Formula & Space group & Case & Method & Energy to exchange two nearby atoms [eV] \\
\hline
Tl$_{2}$MoTe$_{3}$Se$_{12}$ & Pnma & Mo/Te site exchange, charge: 0 & ML-r²SCAN+rVV10 & 1.72 \\
CoY$_{3}$Si$_{8}$ & Pm$\bar{3}$m & Co/Y site exchange, charge: 0 & ML-r²SCAN & 4.09 \\
Zr$_{3}$Sb$_{2}$AsO$_{12}$F$_{3}$ & C2/m & As/Zr site exchange, charge: 0 & ML-r²SCAN & 2.40 \\
Sc2SiSe5 & P-1 & Sc and Si on each other's sites, charge: 0 & ML-r²SCAN+rVV10 & 2.01 \\
Ca$_{12}$Sc$_{8}$Pt$_{4}$O$_{15}$ & I4$_{1}$/amd & Ca/Sc site exchange, charge: 0 & ML-r²SCAN & 0.64 \\
K$_{3}$LiMgP$_{14}$ & Cmm2 & Mg/Li site exchange, charge: 0 & ML-r²SCAN+rVV10 & 0.35 \\
CaZnSn & P63mc & Sn and Zn on each other's sites, charge: 0 & ML-r²SCAN & 1.12 \\
Zn$_{3}$MgFe$_{2}$O$_{8}$ & R$\bar{3}$m & Zn/Fe site exchange, charge: 0 & ML-r²SCAN+U & 0.26 \\
Ba$_{5}$Hf$_{2}$N$_{6}$ & P$\bar{1}$ & Ba/Hf site exchange, charge: 0 & ML-r²SCAN & 2.51 \\
LaCo$_{6}$Ge$_{6}$ & Amm2 & Co/Ge site exchange, charge: 0 & ML-r²SCAN & 1.75 \\
Y$_{6}$Cr$_{2}$Pt & Immm & Pt/Cr site exchange, charge: 0 & ML-r²SCAN & 0.50 \\
Na3Y2PuS6 & C2/m & Y and Pu on each other's sites, charge: 0 & ML-r²SCAN & 0.15 \\